Estimates for ideal, clean interfaces

estimated r2SCAN+rVV10 gives R-3m Bi(01-12) on Pnma BaCu2S2(001) (remark: this method failed a lab check: work of separation) a work of separation (WoS) of 0.8 J/m².